{"compound": "C8H6Br2Cl2CuN4", "space_group": "P2_1/c", "method": "ML-r2SCAN+rVV10", "mh [m0]": 7.3}